Machine-learning estimates, not calculations

At the ML-estimated HSE06 level, Sb on the La sublattice next to C on the O sublattice in hexagonal La2O3 [P-3m1] shows a reaction energy gain for C_O(+4) + Sb_La(+2) → C_O–Sb_La(+6) of 0.62 eV.
According to estimated r2SCAN, Sn_int with charge +2 in zircon, ZrSiO4 has a migration barrier of 0.62 eV.